Formula	Symmetry	Functional	Remark	Result
Y4Ir3Zn	Pmm2	ML-DFT (r2SCAN)	-	shear modulus G 32.0 GPa
SrZrO3/Sr0.5Pb0.5Sn0.5Ti0.5O3 on Ba0.5Pb0.5TiO3(001)	-	an ML model of a dielectric-dependent hybrid+SOC	this method failed a lab check	ΔE_v (SrZrO3 relative to Sr0.5Pb0.5Sn0.5Ti0.5O3) -1.19 eV